Tb₁.₂Nd₀.₈O₃ is associated with an ML-estimated volume per atom of 14.92 Å³/atom.
It is known that KNdAs₂O₇ has an ML-estimated atomic volume Ω of 15.26 Å³.
Inset: CsTlBr₃; ML-estimated atomic volume = 40 Å³/atom.
Figure 3. Structure of Tl₄Bi₂O₉, whose ML-estimated volume per atom is 13.53 Å^3.
The material of interest, Sr₅VN₅, has an ML-estimated atomic volume of 18.24 Å³ per atom.
Keep in mind that the ML-estimated volume per atom V₀ of NaErV4O12 (P21/c) is 14.2 Å³.
Nominal ML-estimated average volume per atom of RbNaDyTaO₅ [P4/nmm]: 15.61 Å³ per atom